Task: estimate the ML-r²SCAN+rVV10 with HSE06 band edges result for the cubic Li2Te(110)/cubic BaSnO3(100) heterojunction.
Answer: Ev(Li2Te) - Ev(BaSnO3) 2.59 eV